Machine-learning estimates for materials that may not exist (not calculations).

ML-DFT (r2SCAN) run on a-Si₀.₄₇La₀.₃Sc₀.₂₃OxNy (N/(N+O) = 0.37) (remark: a learned potential made the glass) finished: per-atom formation energy = -2.62 eV/atom
ML-r2SCAN+U+rVV10 run on Cs₂Pd₂V₂OS₇(001) (space group P2₁) finished: valence band maximum below the vacuum level = 4.59 eV
ML-r2SCAN with HSE06 band edges run on ZnW2TeO9 (space group P21), Te on W's site (remark: further charges may be stable) finished: trap level Et − Ev (+1/0) = 1.15 eV
ML-r2SCAN+rVV10 with HSE06 band edges run on cubic ZnSe₂ (100) grown on cubic GaP (100) finished: barrier height for holes going from ZnSe₂ to GaP = 0.39 eV
ML-DFT (r2SCAN) run on Ta2Ti2GaNiO12 (space group I4mm) finished: electron band mass = 2.8 m₀
ML-DFT (r2SCAN) run on HfSiO₄ with an Os₃Zr metal gate, with 4.5 interfacial O atoms per nm² (remark: a learned potential made the glass) finished: work of separation with slabs frozen at the interface geometry = 2.04 J m⁻²
ML-r2SCAN, quasi-harmonic to first order run on InFe₃Tc₃N₂ (space group P6/mmm) finished: mean linear thermal expansion coefficient at 300 K from r2SCAN = 9.1 10⁻⁶/K
ML-r2SCAN+rVV10 run on a-Si₀.₉₁Y₀.₀₅Mg₀.₀₄O₁.₉₃₅ (remark: a learned potential made the glass) finished: Young's modulus E = 69 GPa
ML-DFT (r2SCAN) run on Ca₂₈Zn₁₈Cu₂Si₁₅ (space group R3m) finished: estimated VBM–CBM gap = 0.00 eV
ML-r2SCAN, quasi-harmonic to first order run on AgCuAl₂Se₄ (space group I4̄) finished: mean linear thermal expansion coefficient at 300 K from r2SCAN = 8.0 10⁻⁶/K
ML-DFT-PBEsol run on NbGaN(001) (space group P4/nmm) finished: γ_surf = 1.07 J m⁻²
ML-r2SCAN with HSE06 band edges run on SrLaInS₄ (space group Pnma), F_La (remark: further charges may be stable) finished: trap level Et − Ev (+1/0) = 0.79 eV
ML-r2SCAN+U and HSE06 run on Mn13GaFe4O28 (space group C2/m) finished: low-frequency dielectric constant = 13.5
ML-DFT (r2SCAN) run on amorphous Si56Sr33Al11 oxynitride with 21% N (remark: a learned potential made the glass) finished: estimated Eg including tail states = 3.45 eV
ML-hybrid DFT (HSE06) run on CuMgVO₄(111) (space group Cmcm), from the bulk band edges finished: valence band maximum below the vacuum level = 6.43 eV
ML-r2SCAN+rVV10 with HSE06 band edges run on orthorhombic LaInO₃ (001) grown on cubic GeTe (110) finished: barrier height for holes going from LaInO₃ to GeTe = -3.24 eV
ML-DFT (r2SCAN) run on In₂Mo₄N₃(151) (space group C2/m) finished: γ_surf = 1.23 J m⁻²
ML-r2SCAN with HSE06 band edges run on CuAl on AlGaN2(0001) (remark: this method failed a lab check) finished: Schottky barrier height for electrons = 1.27 eV
ML-DFT (r2SCAN) run on Ra₂GeF₈ (space group C2/m) finished: effective mass of holes = 6.7 m₀
ML-DFT (r2SCAN) run on Y₂ScCu₂ (space group P4/mbm) finished: plasma energy = 2.66 eV
ML-r2SCAN with HSE06 band edges run on MoPt₂Si₃/Si (100) contact (remark: this method failed a lab check) finished: Schottky barrier height for electrons = 0.70 eV
ML-r2SCAN+rVV10 with HSE06 band edges run on trigonal SrMg₂As₂ (101̄1) contacted by α-Al (110) (remark: this method failed a lab check) finished: Schottky barrier height for electrons = 0.73 eV
ML-r2SCAN with HSE06 band edges run on Hf₅Si₃/Si (110) contact, with Al segregated at the interface (remark: this method failed a lab check) finished: Schottky barrier height for electrons = 0.41 eV
an ML model of a dielectric-dependent hybrid+SOC run on PbTiO3/Ba0.5Ca0.5TiO3 on PbSnO3(001) (remark: this method failed a lab check) finished: barrier height for holes going from PbTiO₃ to Ba₀.₅Ca₀.₅TiO₃ = 0.85 eV
ML-r2SCAN+rVV10 run on AgPd₃Te₆ (space group R3) finished: B0 = 76 GPa
ML-r2SCAN+rVV10 run on Sr₃SnSe₄ (space group Pmm2) finished: estimated VBM–CBM gap = 0.87 eV
ML-DFT (r2SCAN) run on Sc₂Ga₄O₉ (space group P3̄c1) finished: lattice contribution to the thermal conductivity at 300 K (directional average, single isotope per element, r2SCAN + BTE) = 7.1 W m-1 K-1
ML-r2SCAN+rVV10 with HSE06 band edges run on α-In₂Se₃ monolayer (tetrahedral In down) supported on RhTe₂ (remark: this method failed a lab check) finished: Schottky barrier height for electrons = 0.99 eV
ML-DFT (r2SCAN) run on largely disordered Hf3La on amorphous ZrO2 with 2 O/nm² between them (remark: a learned potential made the glass; this method failed a lab check) finished: WF_eff = 3.48 eV
ML-r2SCAN+rVV10 run on elemental bismuth (space group R3̄m), dilute Sb dopant finished: enthalpy of dissolution of the solute from its elemental form = 0.09 eV
ML-PBE0 run on RaCaDy₄O₈ (space group Pmc2₁) (remark: 4f levels left out) finished: estimated VBM–CBM gap = 5.77 eV
ML-DFT (r2SCAN) run on Sn₃Sb₂As (space group I4/mmm) finished: modulus of elasticity in shear = 33.1 GPa